ML estimates for possibly hypothetical materials

We ran ML-r²SCAN+rVV10 on LaYBr3Cl3 (P63/m) (remark: without LO-TO splitting) and found that its top zone-centre optical mode is 257 cm-1.
We ran ML-r²SCAN+U on RhFe₄Nb₃O₁₅ (P1, no. 1) (remark: without LO-TO splitting) and found that its top zone-centre optical mode is 815 cm-1.
We ran ML-r²SCAN+rVV10 on AlBiBa₂Se₅ (Cmc2₁, no. 36) (remark: without LO-TO splitting) and found that its top zone-centre optical mode is 409 cm-1.
We ran ML-DFT (r2SCAN) on Cu₃B₇O₁₃F (F4̄3c, no. 219) (remark: without LO-TO splitting) and found that its top zone-centre optical mode is 1269 cm-1.
We ran ML-DFT (r2SCAN) on Hf₂S (P6₃/mmc, no. 194) (remark: without LO-TO splitting) and found that its top zone-centre optical mode is 325 cm-1.
When AlNi₂O₄ (Fd3̄m, no. 227) is calculated with ML-r²SCAN+U (remark: without LO-TO splitting), the top zone-centre optical mode is 741 cm-1.
When Mn2CrTi2O8 (Pnma) is calculated with ML-DFT (r2SCAN) (remark: without LO-TO splitting), the top zone-centre optical mode is 776 cm-1.
We ran ML-r²SCAN+rVV10 on Cu₃BaP₃ (Pm3̄n, no. 223) (remark: without LO-TO splitting) and found that its top zone-centre optical mode is 344 cm-1.
When Co2FeSbO6 (R3) is calculated with ML-r²SCAN+U (remark: without LO-TO splitting), the top zone-centre optical mode is 681 cm-1.
We ran ML-r²SCAN+rVV10 on C4H17N8O4PS2 (P-1) (remark: without LO-TO splitting) and found that its top zone-centre optical mode is 3629 cm-1.
We ran ML-DFT (r2SCAN) on Ca2Ni4Ga3Ge (R-3m) (remark: without LO-TO splitting) and found that its top zone-centre optical mode is 272 cm-1.
When YSeO₄F (C2/m, no. 12) is calculated with ML-DFT (r2SCAN) (remark: without LO-TO splitting), the top zone-centre optical mode is 970 cm-1.